- non-crystalline Ta0.74La0.26O2.24: ML-r2SCAN (remark: a learned potential made the glass) static dielectric constant 20
- non-crystalline S38Sb28Se34: ML-r2SCAN+rVV10 (remark: a learned potential made the glass) density 4.3 g/cm³
- Nb2VTe4Se2 (space group P3m1): ML-r2SCAN+rVV10 plasma frequency 1.3 eV
- HfPd5As (space group P4/mmm): ML-r2SCAN shear modulus 52 GPa
- non-crystalline Sc0.92Si0.08O1.54: ML-r2SCAN+rVV10 (remark: a learned potential made the glass) formation energy -3.7 eV/atom
- Ba10CuB5N12 (space group P4/mmm), (100) surface: ML-r2SCAN ionization potential 1.8 eV
- CaSc(BO3)2 (space group R-3): ML-r2SCAN shear modulus 45 GPa
- LaPd8Cu4 (space group I4/mmm): ML-r2SCAN predicted band gap 0.0 eV